Approximate values from a learned model for known or invented materials (not calculations).

With ML-r²SCAN, we obtain for the (112̄0) facet of rhombohedral Sc₄O (scandium oxide) in R3̄, no. 148 a r2SCAN-calculated hydrogen adsorption energy ΔE_H of -1.27 eV.

With ML-r²SCAN with HSE06 band edges, we obtain for Nb on Hf's site in Hf16Te6PdO52 in P1 (remark: further charges may be stable) an E(+1/0) - E_VBM of 2.40 eV.